Task: estimate the ML-r2SCAN+rVV10 with HSE06 band edges result for Pnma SrCO3(001) on Pnma LaAsTe(100), fit 2.
Answer: valence band offset ΔEv (positive if lower in the substrate) -4.39 eV

Task: estimate the ML-r2SCAN+rVV10 with HSE06 band edges result for a hexagonal CdS(11-20)/Na2S5(001) heterostructure.
Answer: valence band offset ΔEv (positive if lower in the substrate) -0.38 eV

Q: What does ML-r2SCAN+rVV10 with HSE06 band edges give for a BaAu2O4(110)/SrSnO3(001) heterostructure?
A: The valence band offset ΔEv (positive if lower in the substrate) is 0.95 eV.

Q: What does ML-r2SCAN+rVV10 with HSE06 band edges give for a monoclinic HfZrO4(001) [ferroelectric hafnia (100)]/ZnSe(110) heterostructure?
A: The valence band offset ΔEv (positive if lower in the substrate) is -2.71 eV.

Q: What does ML-r2SCAN+rVV10 with HSE06 band edges give for I41/amd TiO2(101) on I4/mmm Bi2O2Se(101)?
A: The valence band offset ΔEv (positive if lower in the substrate) is -2.78 eV.

Q: What does ML-r2SCAN+rVV10 with HSE06 band edges give for a Ta2O5(110)/SrZnO2(100) heterostructure, lattice match 2?
A: The valence band offset ΔEv (positive if lower in the substrate) is -1.11 eV.

Task: estimate the ML-r2SCAN+rVV10 with HSE06 band edges result for a CaF2(111)/Rb2HgO2(001) heterostructure, lattice match 2.
Answer: valence band offset ΔEv (positive if lower in the substrate) -5.86 eV

Task: estimate the ML-r2SCAN+rVV10 with HSE06 band edges result for a GaF3(01-12)/BaHCl(001) heterostructure.
Answer: valence band offset ΔEv (positive if lower in the substrate) -5.63 eV

Q: What does ML-r2SCAN+rVV10 with HSE06 band edges give for a BaSiF6(11-20)/AgGaTe2(101) heterostructure?
A: The valence band offset ΔEv (positive if lower in the substrate) is -5.40 eV.

Q: What does ML-r2SCAN+rVV10 with HSE06 band edges give for a TiS3(001)/MnTiO3(01-12) heterostructure?
A: The valence band offset ΔEv (positive if lower in the substrate) is 0.24 eV.

Q: What does ML-r2SCAN+rVV10 with HSE06 band edges give for a LaRhO3(100)/cubic ZnS(110) heterostructure?
A: The valence band offset ΔEv (positive if lower in the substrate) is 0.34 eV.

Task: estimate the ML-r2SCAN+rVV10 with HSE06 band edges result for a CaO(100)/LiAlSi(110) heterostructure.
Answer: valence band offset ΔEv (positive if lower in the substrate) -3.48 eV